ML-r2SCAN meta-GGA gives a neutral O vacancy (V_O) in Ba3Pb3O8 in C2/m, monoclinic (O-rich growth conditions) an E_form of 1.4 eV.
ML-r²SCAN+rVV10 gives a neutral Mn vacancy in Be3MnSe4 in I-42m (Mn-rich) an E_form of 3.3 eV.
ML-r2SCAN meta-GGA gives a neutral N vacancy (V_N) in Ti3AuN in Cmcm, orthorhombic (N-rich growth conditions) an E_form of 4.8 eV.
ML-r2SCAN meta-GGA gives a neutral N vacancy in ZrTiGa6N8 in P4/mmm (N-rich) an E_form of 0.9 eV.